Task: estimate the ML-r2SCAN with hybrid band edges result for the Al0.8Sr0.2O1.4/monolayer WSe2 interface (remark: a learned potential made the glass; this method failed a lab check).
Answer: CBO (insulator relative to the semiconductor) 2.1 eV